Estimates for ideal, clean interfaces

| Formula | Functional | Work of separation [J/m²] |
|---|---|---|
| P63/mmc PtSb(10-10) on R32 Ni3Se2(10-11) | ML-estimated r2SCAN+rVV10 | 0.98 |